However they are worded, all statements below give machine-learned estimates of the named method's results, not calculations or measurements. Some random noise has been added.

For a nearest-neighbor Ca_B–Moᵢ pair in c-BN, the pair binding energy for neutral pair from neutral constituents (> 0 is attractive) expected from ML-predicted HSE is 5.22 eV.
System: the (Fe_i + Ta_i) complex in h-BN; functional: ML-predicted HSE; E_b (> 0 is attractive) for neutral pair from neutral constituents: 1.9 eV.
Note that the ML-predicted HSE binding energy (drop in energy from two distant neutral defects to one neutral pair) for bismuth on the Mo sublattice and the Pt_Mo substitutional defect side by side in 1L-MoSe2 is 1.4 eV.
[ML-predicted HSE] The binding energy Eb for neutral defects (> 0 is attractive) for a pair made of a bismuth dopant on a calcium site and an interstitial vanadium atom in fluorite CaF2 is about -0.1 eV.
ML-predicted HSE predicts the complex binding energy (positive if bound) for neutral pair from neutral constituents for an antimony dopant on a carbon site neighboring a copper dopant on a silicon site (SbC–CuSi) in 4H-CSi (No. 186) to be 4.0 eV.
Within the ML-predicted HSE approximation, the binding energy (positive if they attract) (between neutral defects) for the sulfur-tantalum pair (S_C–Ta_i) in zinc blende SiC takes the value 0.1 eV.
